Estimates, from a fitted model

# ML-estimated elastic constant C13 [GPa]; ML-estimated Debye temperature Θ_D [K]
Zr5GaB2: 81 377
La10Si7Cd2: 39.6 259
La2CoGaO6: 126 445
NaZn4SbO7: 90 433
germanium(II) oxide: 10.7 380
YV2B2C: 91 675
Cs4Er2CuI9Cl3: 8.5 117
Ca2CoGe2O7: 52 366